Surrogate-model predictions for possibly hypothetical materials.

Calculations on the Ca₃Cd/Al₂O₃ interface with ML-r2SCAN (remark: a learned potential made the glass) yield a work of separation with slabs frozen at the interface geometry of 2.71 J m-2.

With ML-r2SCAN, we obtain for the FePd/ZrO₂ interface, with 4.5 O/nm² at the interface (remark: a learned potential made the glass) a work of separation with slabs frozen at the interface geometry of 2.63 J m-2.

With ML-r2SCAN, we obtain for the CdMg/ZrO₂ interface (remark: a learned potential made the glass) a work of separation with slabs frozen at the interface geometry of 1.73 J m-2.

Calculations on the ReSi₃/ZrO₂ interface with ML-r2SCAN (remark: a learned potential made the glass) yield a work of separation with slabs frozen at the interface geometry of 1.89 J m-2.

With ML-r2SCAN, we obtain for the crystalline Nb₃W/HfO₂ interface (remark: a learned potential made the glass) a work of separation with slabs frozen at the interface geometry of 3.08 J m-2.

With ML-r2SCAN, we obtain for crystalline HfTa on amorphous HfO2 with 7 O/nm² between them (remark: a learned potential made the glass) a work of separation with slabs frozen at the interface geometry of 2.87 J m-2.

Calculations on the crystalline Ta₃WN₄/HfO₂ interface, with 4.5 O/nm² at the interface with ML-r2SCAN (remark: a learned potential made the glass) yield a work of separation with slabs frozen at the interface geometry of 4.30 J m-2.

Calculations on the largely disordered MgRu/HfO₂ interface, with 2 O/nm² at the interface with ML-r2SCAN (remark: a learned potential made the glass) yield a work of separation with slabs frozen at the interface geometry of 3.99 J m-2.

With ML-r2SCAN, we obtain for Ta3W on amorphous HfO2 (remark: a learned potential made the glass) a work of separation with slabs frozen at the interface geometry of 3.40 J m-2.

With ML-r2SCAN, we obtain for the Zr₃Sn/SiO₂ interface (remark: a learned potential made the glass) a work of separation with slabs frozen at the interface geometry of 1.30 J m-2.

Calculations on crystalline V3Ta on amorphous HfSiO4 with ML-r2SCAN (remark: a learned potential made the glass) yield a work of separation with slabs frozen at the interface geometry of 2.84 J m-2.

With ML-r2SCAN, we obtain for the PbLa/HfSiO₄ interface (remark: a learned potential made the glass) a work of separation with slabs frozen at the interface geometry of 1.82 J m-2.

With ML-r2SCAN, we obtain for crystalline Ta3ZrC4 on amorphous HfO2 (remark: a learned potential made the glass) a work of separation with slabs frozen at the interface geometry of 1.91 J m-2.

Calculations on the crystalline CaC/ZrO₂ interface, with 4.5 O/nm² at the interface with ML-r2SCAN (remark: a learned potential made the glass) yield a work of separation with slabs frozen at the interface geometry of 3.43 J m-2.

Calculations on the MoTa/ZrO₂ interface, with 7 O/nm² at the interface with ML-r2SCAN (remark: a learned potential made the glass) yield a work of separation with slabs frozen at the interface geometry of 3.00 J m-2.

Calculations on the ScZr/ZrO₂ interface with ML-r2SCAN (remark: a learned potential made the glass) yield a work of separation with slabs frozen at the interface geometry of 4.60 J m-2.

Calculations on crystalline MoNbN2 on amorphous ZrO2 with 4.5 O/nm² between them with ML-r2SCAN (remark: a learned potential made the glass) yield a work of separation with slabs frozen at the interface geometry of 4.26 J m-2.

Calculations on the RePt/HfSiO₄ interface with ML-r2SCAN (remark: a learned potential made the glass) yield a work of separation with slabs frozen at the interface geometry of 0.94 J m-2.

With ML-r2SCAN, we obtain for BeTa on amorphous Al2O3 with 7 O/nm² between them (remark: a learned potential made the glass) a work of separation with slabs frozen at the interface geometry of 2.00 J m-2.

With ML-r2SCAN, we obtain for the crystalline Rh₃Ru/HfO₂ interface (remark: a learned potential made the glass) a work of separation with slabs frozen at the interface geometry of 1.41 J m-2.

Calculations on Ga3Ag on amorphous HfO2 with ML-r2SCAN (remark: a learned potential made the glass) yield a work of separation with slabs frozen at the interface geometry of 0.72 J m-2.

Calculations on the Ir₃Mo/HfO₂ interface, with 2 O/nm² at the interface with ML-r2SCAN (remark: a learned potential made the glass) yield a work of separation with slabs frozen at the interface geometry of 2.56 J m-2.

With ML-r2SCAN, we obtain for the Mn₃Co/HfO₂ interface, with 4.5 O/nm² at the interface (remark: a learned potential made the glass) a work of separation with slabs frozen at the interface geometry of 2.91 J m-2.

With ML-r2SCAN, we obtain for the crystalline Hf₃TiC₄/HfO₂ interface, with 7 O/nm² at the interface (remark: a learned potential made the glass) a work of separation with slabs frozen at the interface geometry of 2.79 J m-2.

Calculations on the Ti₃Fe/HfO₂ interface, with 7 O/nm² at the interface with ML-r2SCAN (remark: a learned potential made the glass) yield a work of separation with slabs frozen at the interface geometry of 3.61 J m-2.

Calculations on the Pt₃Mo/Al₂O₃ interface, with 7 O/nm² at the interface with ML-r2SCAN (remark: a learned potential made the glass) yield a work of separation with slabs frozen at the interface geometry of 2.07 J m-2.

With ML-r2SCAN, we obtain for Cd3Ru on amorphous ZrO2 (remark: a learned potential made the glass) a work of separation with slabs frozen at the interface geometry of 0.59 J m-2.

With ML-r2SCAN, we obtain for the GaRu/HfO₂ interface, with 2 O/nm² at the interface (remark: a learned potential made the glass) a work of separation with slabs frozen at the interface geometry of 1.96 J m-2.

With ML-r2SCAN, we obtain for crystalline Cr3Hf on amorphous ZrO2 (remark: a learned potential made the glass) a work of separation with slabs frozen at the interface geometry of 4.21 J m-2.

Calculations on Tl3Co on amorphous HfO2 with 7 O/nm² between them with ML-r2SCAN (remark: a learned potential made the glass) yield a work of separation with slabs frozen at the interface geometry of 2.24 J m-2.

With ML-r2SCAN, we obtain for the largely disordered Zr₃Ir/HfSiO₄ interface (remark: a learned potential made the glass) a work of separation with slabs frozen at the interface geometry of 3.10 J m-2.

With ML-r2SCAN, we obtain for the Co₃Ni/ZrO₂ interface (remark: a learned potential made the glass) a work of separation with slabs frozen at the interface geometry of 1.94 J m-2.